Estimates for ideal, clean interfaces

formula; theory; remark; result
Co(0001) on a scheelite-type BaWO4(101) substrate; ML-estimated r2SCAN+rVV10; this method failed a lab check: a work of adhesion's change between two substrates; ideal work of separation (W_sep) 0.6 J m-2
tetragonal Zr5Te4(110)/tetragonal AlGaAs2(100) [zincblende (110)]; ML-estimated r2SCAN+rVV10; this method failed a lab check: work of separation; separation work 0.7 J m-2
Be(0001) on LaPO4(001) (monazite structure); ML-estimated r2SCAN+rVV10; this method failed a lab check: a work of adhesion's change between two substrates; ideal work of separation (W_sep) 0.7 J m-2
cubic MgPd(110)/cubic TiW(100) [bcc (100)]; ML-estimated r2SCAN+rVV10; -; separation work 3.1 J m-2
Pm-3n W(100) on P42/mcm AgTaF6(001); ML-estimated r2SCAN+rVV10; this method failed a lab check: work of separation; separation work 1.7 J m-2
tetragonal SrGa4(103)/orthorhombic Ti3B4(001); ML-estimated r2SCAN+rVV10; -; separation work 2.3 J m-2
La(001) on a rhenium diboride-type ReB2(10−10) substrate; ML-estimated r2SCAN+rVV10; this method has passed no lab check, and failed one on pairs that react; ideal work of separation (W_sep) 3.3 J m-2
P63/mmc Sc2O2S(0001) on Fm-3m Cs2GeF6(111); ML-estimated r2SCAN+rVV10; -; separation work 0.2 J m-2
hexagonal Ru(0001)/tetragonal BaAu2O4(110); ML-estimated r2SCAN+rVV10; this method failed a lab check: work of separation; separation work 2.3 J m-2
hexagonal Ru7B3(10-10)/hexagonal Tb(10-10); ML-estimated r2SCAN+rVV10; -; separation work 4.6 J m-2
tetragonal Nb4N5(001)/B27-TiB(001); ML-estimated r2SCAN+rVV10; -; separation work 3.6 J m-2
fcc Au(111)/hexagonal Zr5Si3(0001); ML-estimated r2SCAN+rVV10; -; separation work 3.6 J m-2
Ru(0001) on a SiC(11−20) (4H type) substrate; ML-estimated r2SCAN+rVV10; this method failed its lab check; ideal work of separation (W_sep) 4.1 J m-2
hexagonal Hf3Al3C5(0001)/orthorhombic Bi2TeO5(100); ML-estimated r2SCAN+rVV10; this method failed a lab check: work of separation; separation work 1.9 J m-2
I4/mcm Nb5Ge3(211) on R-3m CaCN2(01-12); ML-estimated r2SCAN+rVV10; this method failed a lab check: work of separation; separation work 0.9 J m-2
tetragonal Si3Ge(112) [diamond structure (110)]/cubic LiBr(110); ML-estimated r2SCAN+rVV10; -; separation work 0.7 J m-2